# Approximate values from a learned model for real and hypothetical materials

Formula; Method; Remark; n-type barrier height [eV]
h-BN monolayer in contact with MoSi2(110); ML-r2SCAN+rVV10 with HSE06 band edges; this method failed a lab check; 2.61
monolayer PdSe2 on Al(111); ML-r2SCAN+rVV10 with HSE06 band edges; this method failed a lab check; 0.93
ZrS3 monolayer in contact with VTe2; ML-r2SCAN+rVV10 with HSE06 band edges; this method failed a lab check; 0.27
monolayer MoSi2N4 on RuO2(110); ML-r2SCAN+rVV10 with HSE06 band edges; this method failed a lab check; 1.49
MoS2 monolayer in contact with Bi(0001); ML-r2SCAN+rVV10 with HSE06 band edges; this method failed a lab check; 0.18
GaS monolayer in contact with CoSi2(110); ML-r2SCAN+rVV10 with HSE06 band edges; this method failed a lab check; 0.76
monolayer arsenene on Ag(111); ML-r2SCAN+rVV10 with HSE06 band edges; this method failed a lab check; 0.52
WSi2N4 monolayer in contact with Pb(100); ML-r2SCAN+rVV10 with HSE06 band edges; this method failed a lab check; 0.78
SnSe monolayer in contact with ZrSiS; ML-r2SCAN+rVV10 with HSE06 band edges; this method failed a lab check; 1.33
TiS3 monolayer in contact with CuZn(110); ML-r2SCAN+rVV10 with HSE06 band edges; this method failed a lab check; 0.18
monolayer Sb2Te3 on NbSe2; ML-r2SCAN+rVV10 with HSE06 band edges; this method failed a lab check; 0.55
monolayer InSe on Cd(10-10); ML-r2SCAN+rVV10 with HSE06 band edges; this method failed a lab check; 0.14
monolayer HfSe2 on Au(110); ML-r2SCAN+rVV10 with HSE06 band edges; this method failed a lab check; 0.23
PtTe2 monolayer in contact with VSe2; ML-r2SCAN+rVV10 with HSE06 band edges; this method failed a lab check; 0.83
monolayer α-In2Se3 (tetrahedral In down) on W(100); ML-r2SCAN+rVV10 with HSE06 band edges; this method failed a lab check; 0.40
MoSe2 monolayer in contact with TaC(100); ML-r2SCAN+rVV10 with HSE06 band edges; this method failed a lab check; 0.30